## AsBaLi2PSr in P3m1
ML-r2SCAN+rVV10 results
mean κ_lat at room temperature with no phonon–isotope scattering (r2SCAN phonon BTE): 2.73 W/(m K)